Q: What does ML-r²SCAN+rVV10 give for amorphous Si0.78Y0.15Ca0.07OxNy (N/(N+O) = 0.75) (remark: a learned potential made the glass)?
A: The density ρ is 3.3 g cm⁻³.

Task: estimate the ML-DFT (r2SCAN) result for crystalline NiPdC2 in contact with a-HfSiO4 (remark: a learned potential made the glass).
Answer: work of separation with slabs frozen at the interface geometry 0.9 J m⁻²

Task: estimate the ML-r²SCAN+rVV10 with HSE06 band edges result for Fm-3m K2Pt(111) on P-42m AgIn5Se8(001).
Answer: valence band lineup (K2Pt measured from AgIn5Se8) 1.2 eV

Q: What does ML-r²SCAN+rVV10 with HSE06 band edges give for the cubic AlAs(110)/cubic SiGe(110) heterojunction?
A: The valence band lineup (AlAs measured from SiGe) is -1.1 eV.

Q: What does ML-r²SCAN+rVV10 give for InGaCu2Te4 (I-42m) (at a temperature of 300 K)?
A: The isotope-pure lattice thermal conductivity (LTC) is 9 W/mK.

Q: What does ML-r²SCAN+rVV10 give for amorphous Ta0.84Sr0.13Bi0.03O2.275 (remark: a learned potential made the glass)?
A: The Young's modulus is 84 GPa.

Q: What does ML-HSE06 + spin-orbit coupling give for an In0.8125Al0.1875As0.5625P0.4375/Hg0.125Zn0.125Cd0.3125Mg0.4375Se heterostructure, (001) orientation, at the in-plane lattice constant of InP (remark: this method failed a lab check)?
A: The valence band lineup (In0.8125Al0.1875As0.5625P0.4375 measured from Hg0.125Zn0.125Cd0.3125Mg0.4375Se) is 0.8 eV.

Q: What does ML-r²SCAN+rVV10 give for a Cd(0001)/CaWO4(112) stack (remark: this method failed a lab check)?
A: The work of separation (WoS) is 0.4 J m⁻².

Task: estimate the ML-DFT (r2SCAN) result for amorphous Al0.62P0.24Zr0.14O1.81 (remark: a learned potential made the glass).
Answer: static relative permittivity εr 8

Q: What does ML-r²SCAN with HSE06 band edges give for a W dopant on a Sb site (W_Sb) in PdYSb (F-43m) (in the growth regime where the defect forms most readily) (remark: further charges may be stable)?
A: The formation energy with the Fermi level at midgap is 3.2 eV.

Task: estimate the ML-DFT (r2SCAN) result for the (109) face of Sn4In3Sc16SbN4 (I4mm).
Answer: workfunction 3.6 eV

Task: estimate the ML-DFT (r2SCAN) result for the Ti3Ga–InAlP2(001) interface.
Answer: specific interfacial energy -0.4 J m⁻²